amorphous Sb52Y34Ta14 oxynitride with 38% N by an ML model of a learned potential → density 5.7 g/cm³
largely disordered Cu₃Zr/a-Al₂O₃ interface by ML-r2SCAN (remark: a learned potential made the glass; this method failed a lab check) → effective work function 3.8 eV